{"formula": "AuCa3CuPbPt4Zn10", "sg": "P4/nmm, tetragonal", "xc": "ML-r²SCAN", "minimum reflectance of the dip [%]": 54.4}
{"formula": "GaLaMgS", "sg": "P422, tetragonal", "xc": "ML-r²SCAN", "minimum reflectance of the dip [%]": 38.2}
{"formula": "AsGeSr", "sg": "P2_13, cubic", "xc": "ML-r²SCAN", "minimum reflectance of the dip [%]": 31.6}
{"formula": "AlMn4Ni", "sg": "P4/mmm, tetragonal", "xc": "ML-r²SCAN", "minimum reflectance of the dip [%]": 45.8}
{"formula": "C3Mo4Pr3Sn2Zn", "sg": "Fdd2, orthorhombic", "xc": "ML-r²SCAN", "minimum reflectance of the dip [%]": 44.7}
{"formula": "CuNiZr2", "sg": "P4/mmm, tetragonal", "xc": "ML-r²SCAN", "minimum reflectance of the dip [%]": 37.8}
{"formula": "Ag3Al4Ca2Mg", "sg": "P-4m2, tetragonal", "xc": "ML-r²SCAN", "minimum reflectance of the dip [%]": 45.1}
{"formula": "Ru5Sb4Sc", "sg": "P4/mmm, tetragonal", "xc": "ML-r²SCAN", "minimum reflectance of the dip [%]": 45.7}
{"formula": "Ca2Cu6HfInTiZn12", "sg": "Pmm2, orthorhombic", "xc": "ML-r²SCAN", "minimum reflectance of the dip [%]": 57.1}
{"formula": "Bi2NiPdSr", "sg": "P2_1/m, monoclinic", "xc": "ML-r²SCAN", "minimum reflectance of the dip [%]": 33.3}
{"formula": "CaRh8", "sg": "I4/mmm, tetragonal", "xc": "ML-r²SCAN", "minimum reflectance of the dip [%]": 66.1}
{"formula": "Ag2BiCa6Pd9Si8", "sg": "P3m1, trigonal", "xc": "ML-r²SCAN", "minimum reflectance of the dip [%]": 39.2}
{"formula": "Ga2NiTiZn", "sg": "Imm2, orthorhombic", "xc": "ML-r²SCAN", "minimum reflectance of the dip [%]": 46.2}
{"formula": "AgMnPdZr", "sg": "F-43m, cubic", "xc": "ML-r²SCAN", "minimum reflectance of the dip [%]": 36.7}
{"formula": "N6Sc2Ti3Y", "sg": "C2/m, monoclinic", "xc": "ML-r²SCAN", "minimum reflectance of the dip [%]": 13.6}
{"formula": "Al2BaCa2O7", "sg": "I4/mmm, tetragonal", "xc": "ML-r²SCAN", "minimum reflectance of the dip [%]": 2.9}
{"formula": "Y4SmAu2Mn", "sg": "R-3m", "xc": "ML-r²SCAN", "minimum reflectance of the dip [%]": 38.8}
{"formula": "CoNiRhSn", "sg": "F-43m, cubic", "xc": "ML-r²SCAN", "minimum reflectance of the dip [%]": 42.8}
{"formula": "PaTe", "sg": "Pm-3m, cubic", "xc": "ML-r2SCAN+rVV10", "minimum reflectance of the dip [%]": 32.4}
{"formula": "InPdAl", "sg": "Cmcm", "xc": "ML-r²SCAN", "minimum reflectance of the dip [%]": 55.5}
{"formula": "Ge2S6Ta3", "sg": "P6_3/mcm, hexagonal", "xc": "ML-r²SCAN", "minimum reflectance of the dip [%]": 34.5}
{"formula": "CoPdSn6", "sg": "C2/m, monoclinic", "xc": "ML-r²SCAN", "minimum reflectance of the dip [%]": 61.9}
{"formula": "FeSc2W", "sg": "I4/mmm, tetragonal", "xc": "ML-r²SCAN", "minimum reflectance of the dip [%]": 49.0}
{"formula": "AuBi4Ca2Pd3", "sg": "P-4m2, tetragonal", "xc": "ML-r²SCAN", "minimum reflectance of the dip [%]": 40.4}
{"formula": "Y2CoIrAl", "sg": "Imm2", "xc": "ML-r²SCAN", "minimum reflectance of the dip [%]": 46.2}
{"formula": "BCLaY2", "sg": "P4/mmm, tetragonal", "xc": "ML-r²SCAN", "minimum reflectance of the dip [%]": 38.7}
{"formula": "YLaMg10", "sg": "P-1", "xc": "ML-r²SCAN", "minimum reflectance of the dip [%]": 64.2}
{"formula": "Cu2In3PtScY2", "sg": "Amm2, orthorhombic", "xc": "ML-r²SCAN", "minimum reflectance of the dip [%]": 44.2}
{"formula": "In6S3Ti3Tm2Y", "sg": "Cmm2, orthorhombic", "xc": "ML-r²SCAN", "minimum reflectance of the dip [%]": 46.3}
{"formula": "AlCuMg2Sr", "sg": "I4mm, tetragonal", "xc": "ML-r²SCAN", "minimum reflectance of the dip [%]": 60.9}
{"formula": "YScPd2", "sg": "P4/mmm", "xc": "ML-r²SCAN", "minimum reflectance of the dip [%]": 22.4}
{"formula": "Cu2S3Sr", "sg": "Immm, orthorhombic", "xc": "ML-r²SCAN", "minimum reflectance of the dip [%]": 12.9}